These calculated values have been blurred a little, so none is exact.

Next is the Si0.5Ge0.5/Ge(001) heterojunction with an interfacial Ge or Si atom replaced by Sn (0.78×10¹⁴ per cm²) (remark: the alloy is an ordered stand-in), where approximate r2SCAN puts the shift of the band offsets (Si0.5Ge0.5 less Ge) at -0.01 eV.
As for a Ti atom occupying a Hf lattice site next to interstitial O in polar orthorhombic hafnium oxide (Pca21, #29), the binding energy (positive if they attract) (Ti_Hf(-1) + O_i(-2) → Ti_Hf–O_i(-3)) with approximate PBE0 comes out at -0.2 eV.
Approximate r2SCAN puts the lowest energy found relative to the nearest pair (charge +2, 3.74 Å apart) for a Ge atom occupying a Ga lattice site next to an O atom occupying a N lattice site in alpha-gallium nitride at -0.55 eV.
Entry for a N atom occupying an O lattice site next to an O-site vacancy in anatase (titanium dioxide) (remark: N_O–v_O(+1) is lower with its parts further apart; a level of N_O–v_O may be missing): approximate r2SCAN lowest energy found relative to the nearest pair (charge +1, 3.97 Å apart) = about 0.4 eV.
Modelling Bi_Ge or Bi_Si at the Ge/Si(001) interface (0.84×10¹⁴ per cm²) with approximate r2SCAN, one finds that the segregation energy (from the interior of Si) is 0.08 eV.
In the case of N on C's site next to Ti on Si's site in 4H-SiC (P63mc), the binding energy (positive if they attract) (between neutral defects) from approximate HSE06 is about 2.0 eV.
